ML estimates for materials that may not exist

With ML-r2SCAN, we obtain for the (0001) surface of Be17Cr2In7Ir5 [R-3m] a γ<sub>surf</sub> of 1.2 J/m^2.

With ML-r2SCAN, we obtain for the (010) surface of monoclinic MoGaTe<sub>2</sub> [C2/m, No. 12] a γ<sub>surf</sub> of 0.2 J/m^2.